Values estimated by a neural network for known or invented materials (not simulated directly).

Formula  Symmetry  System  Theory  Result
Co₃Te₈(02-21) surface  #148  -  an ML model of the study of adsorption in HSE06+D4 (starting from r2SCAN's structures)  adsorption energy of H by HSE06+D4 -0.23 eV
CoLiCs₂O₄(010) surface  #70  -  an ML model of the study of adsorption in HSE06 (starting from r2SCAN+rVV10's structures)  adsorption energy of S by HSE06 0.32 eV
Zr₆ScN₈(110) surface  #225  -  an ML model of the study of adsorption in HSE06+D4 (starting from r2SCAN's structures)  adsorption energy of F by HSE06+D4 -2.55 eV
Ca₂₃Y₆(110) surface  #225  -  an ML model of the study of adsorption in HSE06+D4 (starting from r2SCAN's structures)  adsorption energy of OH by HSE06+D4 -2.83 eV
Ni₃Y₂O₆(011) surface  #58  -  an ML model of the study of adsorption in HSE06 (starting from r2SCAN's structures)  adsorption energy of OH by HSE06 0.50 eV
CaAg2Mo  Fm-3m  (311) surface  ML-r2SCAN  adsorption energy of NH3 by r2SCAN -0.88 eV
Rh₂Y₃La₂(10-1) surface  #12  -  ML-BEEF-vdW, on RPBE's structures  adsorption energy of H by BEEF-vdW -0.76 eV
Sn₅Mn₁₂(10-10) surface  #155  -  ML-r2SCAN  adsorption energy of H by r2SCAN -0.73 eV
Pt₂LaP₂(103) surface  #139  -  an ML model of the study of adsorption in HSE06 (starting from r2SCAN's structures)  adsorption energy of H by HSE06 -0.05 eV
Al₃Mn₄Sc(10-14) surface  #146  -  ML-r2SCAN  adsorption energy of H by r2SCAN -0.80 eV
La₃NiGe₄(001) surface  #6  -  ML-RPBE  adsorption energy of H by RPBE -0.22 eV
Sc₂SiO(210) surface  #62  -  ML-RPBE  adsorption energy of N by RPBE -1.43 eV
Al3Se4  P-43m  (331) surface  an ML model of the study of adsorption in HSE06 (starting from r2SCAN's structures)  adsorption energy of H by HSE06 -0.27 eV
YPd4Ni  I4/mmm  (101) surface  ML-RPBE  adsorption energy of OH by RPBE -0.60 eV
Ti2VGa  Cmcm  (010) surface  an ML model of the study of adsorption in HSE06+D4 (starting from r2SCAN's structures)  adsorption energy of CO by HSE06+D4 -3.07 eV
HfNi₂O₄(100) surface  #227  -  ML-RPBE  adsorption energy of CO by RPBE -0.48 eV